Ir2TiCaAs in I-4m2, #119
functional: ML-r2SCAN
absorption of a small sphere in water (700 to 1350 nm): 6.64 μm²/μm³